Calculated results with some random noise added

At the approximate r2SCAN level, Cr hopping via vacancies in Rh (space group Fm-3m) (fcc, on Rh's site, paired with a vacancy of Rh) shows a diffusion barrier (in all three dimensions) of 1.64 eV. At the approximate r2SCAN level, interstitially diffusing N [-1] in GaSb (space group F-43m) (zinc-blende) (remark: r2SCAN's barrier changed by -0.35 eV from the smaller supercell to the larger, so it may not be converged in the cell's size; The final single points moved r2SCAN's barrier by +0.31 eV, so it depends on the k-points, or on which electronic state a run finds) shows an activation energy for migration (in all three dimensions) of 1.25 eV.